Values estimated by a neural network:

Q: What does ML-r2SCAN+rVV10 with HSE06 band edges give for the TaN(10-10) [P-6m2]/tetragonal InGaP2(100) [zincblende (110)] interface (remark: this method failed a lab check)?
A: The Schottky barrier height for electrons is 0.81 eV.

Q: What does ML-r2SCAN+rVV10 with HSE06 band edges give for R-3m PdCoO2(0001) on Cc Cu2SiSe3(010) (remark: this method failed a lab check)?
A: The Schottky barrier height for electrons is 0.61 eV.

Task: estimate the ML-r2SCAN+rVV10 with HSE06 band edges result for Pm-3m YZn(110) on R3c Ag3AsSe3(11-20) (remark: this method failed a lab check).
Answer: Schottky barrier height for electrons 0.76 eV

Q: What does ML-r2SCAN+rVV10 with HSE06 band edges give for the fcc Ag(111)/orthorhombic Bi2GeO5(110) interface (remark: this method failed a lab check)?
A: The Schottky barrier height for electrons is 1.01 eV.

Task: estimate the ML-r2SCAN+rVV10 with HSE06 band edges result for Im-3m Nb(110) on P-3m1 CaMg2Bi2(0001) (remark: this method failed a lab check).
Answer: Schottky barrier height for electrons 0.29 eV

Task: estimate the ML-r2SCAN+rVV10 with HSE06 band edges result for the hexagonal C(0001)/rhombohedral TlSbTe2(11-20) interface (remark: this method failed a lab check).
Answer: Schottky barrier height for electrons 0.06 eV

Q: What does ML-r2SCAN+rVV10 with HSE06 band edges give for P-3m1 Ta2C(10-10) on Fm-3m CaO(100) (remark: this method failed a lab check)?
A: The Schottky barrier height for electrons is 0.94 eV.

Q: What does ML-r2SCAN+rVV10 with HSE06 band edges give for the hexagonal Ta3AlC2(0001)/rhombohedral B(01-12) interface (remark: this method failed a lab check)?
A: The Schottky barrier height for electrons is 1.12 eV.

Q: What does ML-r2SCAN+rVV10 with HSE06 band edges give for the hexagonal Co(0001)/tetragonal HfO2(100) interface, fit 2 (remark: this method failed a lab check)?
A: The Schottky barrier height for electrons is 2.49 eV.

Task: estimate the ML-r2SCAN+rVV10 with HSE06 band edges result for I4/mmm TiAl3(112) on Fd-3m C(111) (remark: this method failed a lab check).
Answer: Schottky barrier height for electrons 4.24 eV

Q: What does ML-r2SCAN+rVV10 with HSE06 band edges give for the cubic Sc3InN(100)/cubic RbI(100) interface (remark: this method failed a lab check)?
A: The Schottky barrier height for electrons is 0.53 eV.

Q: What does ML-r2SCAN+rVV10 with HSE06 band edges give for the tetragonal MoO2(100)/tetragonal MgF2(100) interface (remark: this method failed a lab check)?
A: The Schottky barrier height for electrons is 3.83 eV.

Q: What does ML-r2SCAN+rVV10 with HSE06 band edges give for the B2 YAg(100)/rhombohedral RbDyS2(10-11) interface (remark: this method failed a lab check; 4f levels left out)?
A: The Schottky barrier height for electrons is 0.22 eV.

Task: estimate the ML-r2SCAN+rVV10 with HSE06 band edges result for the B2 PrMg(100)/cubic C(100) interface (remark: this method failed a lab check; 4f levels left out).
Answer: Schottky barrier height for electrons 4.21 eV

Task: estimate the ML-r2SCAN+rVV10 with HSE06 band edges result for the orthorhombic V3B4(112)/InSe(0001) [P63/mmc] interface (remark: this method failed a lab check).
Answer: Schottky barrier height for electrons 0.06 eV

Task: estimate the ML-r2SCAN+rVV10 with HSE06 band edges result for the fcc Cu(110)/orthorhombic Sr2PdO3(001) interface (remark: this method failed a lab check).
Answer: Schottky barrier height for electrons 0.42 eV

Q: What does ML-r2SCAN+rVV10 with HSE06 band edges give for the hexagonal Re(0001)/tetragonal Ag2BaGeS4(110) interface, fit 2 (remark: this method failed a lab check)?
A: The Schottky barrier height for electrons is 0.75 eV.

Q: What does ML-r2SCAN+rVV10 with HSE06 band edges give for the rock-salt ThSe(100)/tetragonal HfO2(001) interface (remark: this method failed a lab check)?
A: The Schottky barrier height for electrons is 1.05 eV.

Task: estimate the ML-r2SCAN+rVV10 with HSE06 band edges result for the cubic TbHg(100)/orthorhombic SnS(100) interface (remark: this method failed a lab check; 4f levels left out).
Answer: Schottky barrier height for electrons 0.14 eV

Task: estimate the ML-r2SCAN+rVV10 with HSE06 band edges result for the orthorhombic Co2Si(100)/half-Heusler LiAlGe(110) interface (remark: this method failed a lab check).
Answer: Schottky barrier height for electrons 0.28 eV

Q: What does ML-r2SCAN+rVV10 with HSE06 band edges give for the CaCu5-type YCo5(11-21)/tetragonal Ba2HfS4(001) interface (remark: this method failed a lab check)?
A: The Schottky barrier height for electrons is -0.78 eV.

Task: estimate the ML-r2SCAN+rVV10 with HSE06 band edges result for the monoclinic Nb2Se3(10-1)/monoclinic VS4(010) interface (remark: this method failed a lab check).
Answer: Schottky barrier height for electrons 0.97 eV

Task: estimate the ML-r2SCAN+rVV10 with HSE06 band edges result for the rutile RuO2(101)/rhombohedral YOF(0001) interface (remark: this method failed a lab check).
Answer: Schottky barrier height for electrons 4.00 eV

Task: estimate the ML-r2SCAN+rVV10 with HSE06 band edges result for the orthorhombic ScGe2(010)/orthorhombic BiF3(010) interface (remark: this method failed a lab check).
Answer: Schottky barrier height for electrons 1.14 eV

Q: What does ML-r2SCAN+rVV10 with HSE06 band edges give for the tetragonal Ni3P(110)/tetragonal Bi2O2Se(112) interface (remark: this method failed a lab check)?
A: The Schottky barrier height for electrons is -0.35 eV.

Q: What does ML-r2SCAN+rVV10 with HSE06 band edges give for the bcc Cr(100)/trigonal SrZn2As2(0001) interface (remark: this method failed a lab check)?
A: The Schottky barrier height for electrons is 0.42 eV.

Task: estimate the ML-r2SCAN+rVV10 with HSE06 band edges result for the hexagonal AuSn(10-10)/orthorhombic MgB4(100) interface (remark: this method failed a lab check).
Answer: Schottky barrier height for electrons 1.13 eV

Task: estimate the ML-r2SCAN+rVV10 with HSE06 band edges result for the tetragonal ZrAl3(101)/cubic CdSe(110) interface (remark: this method failed a lab check).
Answer: Schottky barrier height for electrons -0.26 eV

Q: What does ML-r2SCAN+rVV10 with HSE06 band edges give for R-3m Ti8C5(0001) on Fm-3m NaCl(100) (remark: this method failed a lab check)?
A: The Schottky barrier height for electrons is 0.67 eV.

Q: What does ML-r2SCAN+rVV10 with HSE06 band edges give for Cmcm TiSi2(010) on I23 Bi12GeO20(100), fit 2 (remark: this method failed a lab check)?
A: The Schottky barrier height for electrons is 0.61 eV.

Q: What does ML-r2SCAN+rVV10 with HSE06 band edges give for Pm-3n W(110) on P63/mmc MgMoN2(0001) (remark: this method failed a lab check)?
A: The Schottky barrier height for electrons is 1.28 eV.

Task: estimate the ML-r2SCAN+rVV10 with HSE06 band edges result for the tetragonal WSi2(110)/hexagonal CuI(10-10) interface (remark: this method failed a lab check).
Answer: Schottky barrier height for electrons 1.76 eV